| Formula | Theory | Remark | EWF [eV] |
|---|---|---|---|
| interface between InMo and amorphous HfSiO4 | ML-r2SCAN | a learned potential made the glass; this method failed a lab check | 4.2 |
| interface between Zr3Ir and amorphous Al2O3 | ML-r2SCAN | a learned potential made the glass; this method failed a lab check | 3.6 |
| crystalline HfAlN2 on amorphous HfSiO4 | ML-r2SCAN | a learned potential made the glass; this method failed a lab check | 3.8 |
| AlRe on amorphous HfO2 | ML-r2SCAN | a learned potential made the glass; this method failed a lab check | 3.6 |
| interface between crystalline Mo3WN4 and amorphous ZrO2 | ML-r2SCAN | a learned potential made the glass; this method failed a lab check | 4.0 |
| interface between TiC and amorphous HfSiO4 | ML-r2SCAN | a learned potential made the glass; this method failed a lab check | 4.8 |
| crystalline Y on amorphous ZrO2 with 2 O/nm² between them | ML-r2SCAN | a learned potential made the glass; this method failed a lab check | 3.4 |
| largely disordered Sb3Ni on amorphous Al2O3 | ML-r2SCAN | a learned potential made the glass; this method failed a lab check | 4.6 |
| interface between Sb3Ru and amorphous SiO2 | ML-r2SCAN | a learned potential made the glass; this method failed a lab check | 4.5 |
| interface between La3Ru and amorphous ZrO2 | ML-r2SCAN | a learned potential made the glass; this method failed a lab check | 3.6 |
| interface between RhTa and amorphous SiO2 | ML-r2SCAN | a learned potential made the glass; this method failed a lab check | 4.2 |
| interface between crystalline Nb3Re and amorphous ZrO2 | ML-r2SCAN | a learned potential made the glass; this method failed a lab check | 3.8 |
| GaPb on amorphous HfO2 | ML-r2SCAN | a learned potential made the glass; this method failed a lab check | 4.1 |
| HfLu on amorphous HfO2 | ML-r2SCAN | a learned potential made the glass; this method failed a lab check | 3.3 |
| Y3Al on amorphous Al2O3 | ML-r2SCAN | a learned potential made the glass; this method failed a lab check | 3.4 |
| interface between crystalline Pd3Ir and amorphous ZrO2, with 4.5 O/nm² at the interface | ML-r2SCAN | a learned potential made the glass; this method failed a lab check | 5.7 |
| interface between Y3Al and amorphous ZrO2 | ML-r2SCAN | a learned potential made the glass; this method failed a lab check | 3.6 |
| interface between crystalline AlNb and amorphous HfSiO4 | ML-r2SCAN | a learned potential made the glass; this method failed a lab check | 4.0 |
| interface between crystalline NiW and amorphous ZrO2 | ML-r2SCAN | a learned potential made the glass; this method failed a lab check | 4.1 |
| interface between largely disordered NiTl and amorphous HfSiO4, with 7 O/nm² at the interface | ML-r2SCAN | a learned potential made the glass; this method failed a lab check | 5.0 |
| MoNb on amorphous SiO2 | ML-r2SCAN | a learned potential made the glass; this method failed a lab check | 3.9 |
| interface between NiGa and amorphous ZrO2 | ML-r2SCAN | a learned potential made the glass; this method failed a lab check | 4.1 |
| Ta on amorphous HfSiO4 | ML-r2SCAN | a learned potential made the glass; this method failed a lab check | 4.1 |
| interface between Mg3La and amorphous HfO2, with 2 O/nm² at the interface | ML-r2SCAN | a learned potential made the glass; this method failed a lab check | 3.3 |